Learned estimates of DFT results for materials that may not exist

formula	symmetry	system	functional	remark	result
amorphous Ge36Ti25Nb23Y16 oxide	-	-	ML-r2SCAN+rVV10	a learned potential made the glass	Young's modulus of elasticity 83 GPa
bilayer TcI2Br2	-	-	ML-r2SCAN+rVV10	this method failed a lab check	work of adhesion 0.22 J/m2
Hg0.375Cd0.125Mg0.5Te–CdSe1−xTex (x = 0.9375) heterointerface, coherently strained to (001)-oriented CdS0.375Te0.625	-	-	ML-HSE06 + SOC	this method failed a lab check	valence band offset of Hg0.375Cd0.125Mg0.5Te with respect to CdSe0.0625Te0.9375 -0.1 eV
Sr3GeO(100) (Pnma) covered by CaSc2O4(100) (Pnma)	-	-	ML-r2SCAN+rVV10 with HSE06 band edges	-	valence band offset of CaSc2O4 with respect to Sr3GeO -4.2 eV
monoclinic Cs3Bi7Se12	Cm	-	ML-r2SCAN and r2SCAN+rVV10	-	optical dielectric constant 11
amorphous Ti0.5Hf0.27Zr0.14Al0.09O1.955	-	-	ML-r2SCAN+rVV10	a learned potential made the glass	Young's modulus of elasticity 135 GPa
tetragonal CdIn2GeAs4	I-42m	Sn substituting for In	ML-DD-RSH-CAM	further charges may be stable	(0/+) defect level above the top of the valence band 0.5 eV
CaGa2Se2S2	C2	-	ML-GW (G0W0 from r2SCAN)	-	predicted bandgap 4.0 eV
amorphous Zr0.36Ba0.25Ge0.24Lu0.15O1.675	-	-	ML-r2SCAN with HSE06's shift	a learned potential made the glass; this method failed a lab check	predicted Tauc optical gap 5.2 eV
triclinic MnZrCr2O6	P1	-	ML-r2SCAN+U	-	predicted bandgap 2.0 eV
orthorhombic ScVO4 (scandium orthovanadate)	Cmcm	N substituting for O	ML-hybrid DFT (HSE06)	further charges may be stable	(0/+) defect level above the top of the valence band 1.3 eV
HfNbTe4	R-3m	(01-18) surface	ML-DFT (r2SCAN)	-	work function φ 4.8 eV